Within ML-r²SCAN+rVV10 and r²SCAN, Mg₃Tl₂Cl₈ (space group F4̄3m) is found to have a ΣI_IR of 2919 km/mol.